Task: estimate the ML-r2SCAN+rVV10 result for a-Ta$_{0.56}$Zr$_{0.37}$Lu$_{0.07}$O$_{2.25}$ (remark: a learned potential made the glass).
Answer: formation energy -3.30 eV/atom

Q: What does ML-r2SCAN+rVV10 with HSE06 band edges give for the ZrGeTe$_4$(010)/SrTiO$_3$(100) heterojunction?
A: The valence-band edge of ZrGeTe$_4$ above that of SrTiO$_3$ is 2.05 eV.

Q: What does ML-G0W0 with spin-orbit coupling give for orthorhombic K6RbNa2Al3Sb6 (Ibam)?
A: The estimated energy band gap is 1.94 eV.

Task: estimate the ML-PBEsol result for Ga$_2$Ti$_2$N (R$\bar{3}$m).
Answer: resistivity ρ at 300 K 30.4 μΩ cm